These calculated values have been blurred a little, so none is exact

* monoclinic HfO2, Ba on the Hf site next to F in place of one O atom: approximate HSE06 (remark: the host may rearrange around Ba_Hf–F_O(+2); a lower state of Ba_Hf–F_O(+2) may be missing; the host may rearrange around Ba_Hf(+1); a lower state of Ba_Hf(+1) may be missing) binding energy evaluated at the host's own trapped hole's level 0.24 eV
* 4H-silicon carbide, defect pair of a vanadium-on-Si substitution and the C vacancy: approximate HSE06 pairing energy (neutral pair from neutral constituents, positive = bound) 1.88 eV